Properties predicted by machine learning for possibly hypothetical materials (not first-principles results):

At the ML-r2SCAN level, CaAcZnNbO6 [Pc] shows an isotopically pure average lattice thermal conductivity at 300 K (r2SCAN, BTE) of 2.4 W/mK.
According to ML-r2SCAN, K2Rb3LuCu2F16 [P2221] (at 300 K) has a lattice thermal conductivity without isotope scattering of 0.6 W/mK.
At the ML-r2SCAN level, TlCaIO6 [P-31c] (at 300 K) shows a lattice thermal conductivity without isotope scattering of 5 W/mK.
According to ML-r2SCAN+rVV10, CsAgB2Se4 [P3121] has an isotopically pure average lattice thermal conductivity at 300 K (r2SCAN, BTE) of 0.5 W/mK.
At the ML-r2SCAN level, Ag2ZnSiSe4 [I-4] shows an isotopically pure average lattice thermal conductivity at 300 K (r2SCAN, BTE) of 0.5 W/mK.
According to ML-r2SCAN, Ba3YNpO9 [R3] has an isotopically pure average lattice thermal conductivity at 300 K (r2SCAN, BTE) of 1.7 W/mK.
At the ML-r2SCAN+rVV10 level, K3AlGa2S6 [I4/mcm] (at 300 K) shows a lattice thermal conductivity without isotope scattering of 1.9 W/mK.
According to ML-r2SCAN, orthorhombic perovskite BiInO3 [Pna21] (at 300 K) has a lattice thermal conductivity without isotope scattering of 3.0 W/mK.
At the ML-r2SCAN+rVV10 level, TaIrS4 [P-1] (at 300 K) shows a lattice thermal conductivity without isotope scattering of 19 W/mK.
At the ML-r2SCAN+rVV10 level, Ca12Ti2Te3O13 [P4/nmm] (at 300 K) shows a lattice thermal conductivity without isotope scattering of 4 W/mK.
According to ML-r2SCAN, KCaHf2O6 [P-1] has an isotopically pure average lattice thermal conductivity at 300 K (r2SCAN, BTE) of 3 W/mK.
At the ML-r2SCAN level, B2P2O7F2 [P3] (at 300 K) shows a lattice thermal conductivity without isotope scattering of 7 W/mK.
At the ML-r2SCAN+U level, NiGa2CeO6 [C2/c] (at 300 K) shows a lattice thermal conductivity without isotope scattering of 8 W/mK.
At the ML-r2SCAN+rVV10 level, Cs4Te6RhBrCl6 [P-1] shows an isotopically pure average lattice thermal conductivity at 300 K (r2SCAN, BTE) of 0.4 W/mK.
According to ML-r2SCAN+U, CaCoRh2O5 [Cmcm] (at 300 K) has a lattice thermal conductivity without isotope scattering of 12 W/mK.
According to ML-r2SCAN+rVV10, TlSbS2 [Pbcm] (temperature: 300) has an isotopically pure average lattice thermal conductivity at 300 K (r2SCAN, BTE) of 0.8 W/mK.